Learned estimates of DFT results for possibly hypothetical materials

We ran ML-r2SCAN on Mg2SO3F2 in Pnma and found that its ε_s is 5.84. We ran ML-r2SCAN on BiLa on amorphous SiO2 (remark: a learned potential made the glass; this method failed a lab check) and found that its effective work function is 3.17 eV. When GaSb/AlSb0.8125As0.1875, (001) orientation, at the in-plane lattice constant of GaAs is calculated with ML-HSE06 + spin-orbit coupling (remark: this method failed a lab check), the conduction band offset E_c(AlAs0.1875Sb0.8125) − E_c(GaSb) is -0.23 eV. We ran ML-BEEF-vdW, on RPBE's structures on the (10-4) surface of CsTcHBr6 in P-1 and found that its energy of adsorption E_ad of hydrogen at the BEEF-vdW level is 0.43 eV.